# Surrogate-model predictions for known or invented materials (not calculations)

With ML-r²SCAN+rVV10, we obtain for NbAs(001) on TaB₂(101̄1) a shortest distance across of 2.26 Å.